These calculated values have been blurred a little, so none is exact.

The value we adopt for the approximate HSE06 Eb for neutral pair from neutral constituents (energy released on pairing) of S on P's site next to Sn on In's site in zinc-blende InP (F-43m) is -0.07 eV.
For Zr on In's site next to interstitial F in bixbyite In2O3 (Ia-3) (remark: F_i can rearrange into a lower defect), the approximate HSE06 Eb for neutral pair from neutral constituents (energy released on pairing) is 2.5 eV.
For a system consisting of Be on Al's site next to a vacancy of N in wurtzite AlN (P63mc), the approximate HSE06 Eb for neutral pair from neutral constituents (energy released on pairing) is 4.9 eV.
When the W_In–Hf_In center in monoclinic IGZO (P2/m, chemically ordered alloy) is treated with approximate HSE06, the Eb for neutral pair from neutral constituents (energy released on pairing) is -0.15 eV.
Approximate HSE06 puts the Eb for neutral pair from neutral constituents (energy released on pairing) for the F_O–B_Si center in hafnon (hafnium silicate) at about 7.01 eV.
We report the approximate HSE06 Eb for neutral pair from neutral constituents (energy released on pairing) for the O_i–Al_Si center in diamond cubic silicon (Fd-3m) as about 0.26 eV.
For the O_i–C_Al center in α-aluminum oxide (R-3c), the approximate HSE06 Eb for neutral pair from neutral constituents (energy released on pairing) is 2.76 eV.
Note on P on Ge's site next to a vacancy of O in alpha-quartz GeO2 (P3121) (remark: P_Ge–v_O(0) is lower with its parts further apart): Eb for neutral pair from neutral constituents (energy released on pairing) with approximate HSE06 is about -0.12 eV.
We report the approximate HSE06 Eb for neutral pair from neutral constituents (energy released on pairing) for the H_i–v_O center in wurtzite zinc oxide (remark: the atom fills the vacancy) as about 0.60 eV.
Density functional theory with approximate HSE06 puts the Eb for neutral pair from neutral constituents (energy released on pairing) for the O_i–Mo_In center in c-indium(III) oxide at about 2.43 eV.
The Eb for neutral pair from neutral constituents (energy released on pairing) that approximate HSE06 assigns to the Sb_Si–As_Si center in diamond cubic silicon is -0.36 eV.
Question: For a vacancy of Zn next to interstitial H in zinc-blende ZnSe (F-43m), what is the Eb for neutral pair from neutral constituents (energy released on pairing) in approximate HSE06? Answer: about 3.48 eV.
With approximate HSE06, the Eb for neutral pair from neutral constituents (energy released on pairing) for In on Ga's site next to S on N's site in wurtzite GaN (P63mc) is -0.3 eV.
Checked the approximate HSE06 Eb for neutral pair from neutral constituents (energy released on pairing) for the Na_Zn–Na_Zn center in zincblende zinc sulphide (F-43m) and got about 1.79 eV.
The predicted Eb for neutral pair from neutral constituents (energy released on pairing) for the O_i–Ta_Zr center in monoclinic zirconium dioxide, using approximate HSE06, is 2.3 eV.
